| Crystal | Functional | Unrelaxed work of adhesion [J/m²] |
|---|---|---|
| MoSe2 monolayer/HfSiS interface | ML-r²SCAN+rVV10 | 0.30 |
| BiOBr monolayer/AuIn2(111) interface | ML-r²SCAN+rVV10 | 0.28 |